Surrogate-model predictions for known or invented materials

Q: What does ML-HSE06+SOC give for In0.5Ga0.5As/In0.5Al0.5P on InP(001) (remark: this method failed a lab check)?
A: The hole barrier from the first layer into the second is 0.54 eV.

Q: What does ML-HSE06+SOC give for the InAsP (P fraction 0.375)/AlGaAs (Al fraction 0.375) heterojunction on a (001) InAs0.75P0.25 substrate (remark: this method failed a lab check)?
A: The hole barrier from the first layer into the second is -0.22 eV.

Task: estimate the ML-HSE06+SOC result for the InGaSb (In fraction 0.4375)/AlGaAs (Al fraction 0.375) heterojunction on a (110) In0.5Al0.5As0.3125P0.6875 substrate (remark: this method failed a lab check).
Answer: hole barrier from the first layer into the second 1.43 eV

Q: What does ML-HSE06+SOC give for the InGaAs (In fraction 0.6875)/MgSSe (Se fraction 0.75) heterojunction on a (001) InAs substrate (remark: this method failed a lab check)?
A: The hole barrier from the first layer into the second is 1.75 eV.

Q: What does ML-HSE06+SOC give for the SiGe (Ge fraction 0.71875)/SiGe (Ge fraction 0.1875) heterojunction on a (110) Si substrate (remark: this method failed a lab check)?
A: The hole barrier from the first layer into the second is 0.57 eV.

Q: What does ML-HSE06+SOC give for Zn0.0625Cd0.9375Se/Hg0.1875Zn0.5625Mg0.25S on Ge(110) (remark: this method failed a lab check)?
A: The hole barrier from the first layer into the second is 0.88 eV.

Task: estimate the ML-HSE06+SOC result for the GaAsP (P fraction 0.6875)/InAlP (In fraction 0.125) heterojunction on a (001) GaAs substrate (remark: this method failed a lab check).
Answer: hole barrier from the first layer into the second 0.67 eV

Q: What does ML-HSE06+SOC give for the AlAsP (P fraction 0.875)/GaAsSb (Sb fraction 0.9375) heterojunction on a (001) In0.15Ga0.85As substrate (remark: this method failed a lab check)?
A: The hole barrier from the first layer into the second is -1.75 eV.

Q: What does ML-HSE06+SOC give for the InGaP (In fraction 0.9375)/AlAsP (P fraction 0.625) heterojunction on a (110) GaAs0.5625Sb0.4375 substrate (remark: this method failed a lab check)?
A: The hole barrier from the first layer into the second is 0.14 eV.

Q: What does ML-HSE06+SOC give for the ZnSTe (Te fraction 0.8125)/HgCdSe (Hg fraction 0.625) heterojunction on a (001) GaAs substrate (remark: this method failed a lab check)?
A: The hole barrier from the first layer into the second is 0.30 eV.

Task: estimate the ML-HSE06+SOC result for the InGaN (In fraction 0.1875)/AlN heterojunction on a (0001) GaN substrate (remark: this method failed a lab check).
Answer: hole barrier from the first layer into the second 0.76 eV

Q: What does ML-HSE06+SOC give for the Cd0.8125Mg0.1875S0.9375Te0.0625/CdMgS (Cd fraction 0.6875) heterojunction on a (001) InP substrate (remark: this method failed a lab check)?
A: The hole barrier from the first layer into the second is 0.38 eV.

Task: estimate the ML-HSE06+SOC result for the InGaAs (In fraction 0.9375)/Hg0.3125Cd0.625Mg0.0625Te heterojunction on a (001) GaSb substrate (remark: this method failed a lab check).
Answer: hole barrier from the first layer into the second -0.27 eV

Q: What does ML-HSE06+SOC give for the MgZnO (Mg fraction 0.125)/Mg0.1875Cd0.1875Zn0.625O heterojunction on a (10−10) MgO substrate (remark: this method failed a lab check)?
A: The hole barrier from the first layer into the second is 0.01 eV.

Q: What does ML-HSE06+SOC give for the GaAsP (P fraction 0.125)/Al0.0625Ga0.9375As0.4375P0.5625 heterojunction on a (110) GaAs substrate (remark: this method failed a lab check)?
A: The hole barrier from the first layer into the second is 0.17 eV.

Q: What does ML-HSE06+SOC give for InP/GaAs0.0625Sb0.9375 on In0.375Ga0.625As(001) (remark: this method failed a lab check)?
A: The hole barrier from the first layer into the second is -1.25 eV.